Estimates, from a fitted model

For each compound: ML-estimated formation energy [eV/atom]; ML-estimated temperature of fusion [K]; ML-estimated Debye temperature [K]; ML-estimated shear modulus [GPa]; ML-estimated bulk modulus K [GPa]
BrHoO, -3.29, 1703, 234, 28.4, 46.6
Au<sub>4</sub>C<sub>3</sub>, 0.63, 1004, 182, 27.3, 83
Dy<sub>2</sub>O<sub>13</sub>Si<sub>3</sub>Zr<sub>2</sub>, -3.59, 2199, 554, 78, 170
BiTe<sub>2</sub>, -0.11, 845, 156, 16.8, 34.0
Cu<sub>3</sub>P<sub>11</sub>, -0.16, 1031, 455, 50, 76
AgO<sub>2</sub>, 0.08, 875, 308, 33.1, 79
Cd<sub>3</sub>N<sub>2</sub>, 0.25, 1177, 279, 41.5, 112
As<sub>6</sub>HgSe<sub>10</sub>, -0.16, 686, 175, 14.0, 27.0
F<sub>6</sub>SSe<sub>2</sub>, -1.49, 267, 154, 5.1, 9.9
H<sub>2</sub>Se<sub>2</sub>, -0.03, 306, 164, 5.5, 9.1
TiNi2, -0.37, 1535, 440, 82, 184
AsMg, -0.59, 1315, 323, 31.1, 54
Sn<sub>17</sub>Y<sub>2</sub>, -0.27, 684, 183, 17.4, 52
Cs<sub>3</sub>F<sub>6</sub>Nd, -3.49, 1178, 177, 10.8, 27.8
As<sub>3</sub>Ba, -0.71, 1245, 211, 21.1, 35.5
Cs2ZnTeI2Br6, -1.08, 686, 114, 6.0, 12.2
K<sub>14</sub>O<sub>13</sub>Sc<sub>4</sub>, -2.27, 1276, 335, 17.6, 45.8
Ce<sub>0.9</sub>Y<sub>0.1</sub>CoO<sub>2.968</sub>, -2.71, 1816, 426, 67, 164
CaSn<sub>2</sub>, -0.51, 1069, 230, 22.9, 39.3
NbNi<sub>2</sub>Si, -0.56, 1732, 297, 68, 198
GdSr3 (Pm-3m), 0.03, 1067, 141, 7.5, 14.8
H<sub>2</sub>Zn, 0.04, 417, 326, 15.6, 23.2
Bi<sub>8</sub>Ta<sub>7</sub>Te<sub>22</sub> (Ccc2), -0.31, 1199, 151, 19.9, 41.0
Ca<sub>3</sub>P<sub>2</sub>, -1.28, 1817, 364, 25.8, 48.4
Al<sub>3</sub>Cl<sub>13</sub>HgTl<sub>3</sub>, -1.51, 488, 128, 5.2, 11.9
Fe<sub>3</sub>Ir, -0.07, 1775, 354, 79, 176
B<sub>2</sub>S, -0.43, 1909, 911, 121, 128
RuNb8, -0.11, 2295, 318, 56, 194
BrCl<sub>4</sub>K, -0.82, 354, 145, 4.44, 10.5
Cr<sub>2</sub>PtS<sub>4</sub>, -0.76, 1470, 325, 47.0, 85
Cd3SnS4, -0.63, 1163, 242, 24.7, 53
In0.5562Si0.3708Se, -0.51, 824, 170, 11.6, 23.9